Machine-learning estimates, not calculations

Task: estimate the ML-predicted r2SCAN+rVV10 result for orthorhombic ZnSiN₂ (010)/tetragonal ZrO₂ (100).
Answer: W_sep 1.73 J/m²

Q: What does ML-predicted r2SCAN+rVV10 give for cubic CoAl (110)/hexagonal MoC (10-10)?
A: The W_sep is 4.61 J/m².

Q: What does ML-predicted r2SCAN+rVV10 give for Cmcm FeAl6(111) on Im-3m Fe(110)?
A: The W_sep is 3.98 J/m².

Task: estimate the ML-predicted r2SCAN+rVV10 result for AlB2-type YSi₂ (10-10)/rhombohedral ZnSnF₆ (11-20) (remark: this method failed a lab check: work of separation).
Answer: W_sep 0.75 J/m²